Machine-learning estimates (not first-principles results):

We ran ML-DFT (r2SCAN) on the hafnium silicate–crystalline HfTi interface (remark: a learned potential made the glass; this method failed a lab check) and found that its effective work function (EWF) is 3.90 eV.

When the alumina–MoIr interface is calculated with ML-DFT (r2SCAN) (remark: a learned potential made the glass; this method failed a lab check), the effective work function (EWF) is 4.41 eV.

We ran ML-DFT (r2SCAN) on largely disordered Cd on amorphous ZrO2 (remark: a learned potential made the glass; this method failed a lab check) and found that its effective work function (EWF) is 3.88 eV.

We ran ML-DFT (r2SCAN) on the silica–Al3Mo interface (remark: a learned potential made the glass; this method failed a lab check) and found that its effective work function (EWF) is 4.00 eV.

We ran ML-DFT (r2SCAN) on the zirconia–crystalline TiCr interface, with 4.5 O/nm² at the interface (remark: a learned potential made the glass; this method failed a lab check) and found that its effective work function (EWF) is 3.59 eV.

We ran ML-DFT (r2SCAN) on the silica–WTi interface (remark: a learned potential made the glass; this method failed a lab check) and found that its effective work function (EWF) is 3.83 eV.

We ran ML-DFT (r2SCAN) on largely disordered Pb3Ru on amorphous HfSiO4 with 7 O/nm² between them (remark: a learned potential made the glass; this method failed a lab check) and found that its effective work function (EWF) is 4.79 eV.

We ran ML-DFT (r2SCAN) on the hafnium oxide–crystalline RhW interface (remark: a learned potential made the glass; this method failed a lab check) and found that its effective work function (EWF) is 4.34 eV.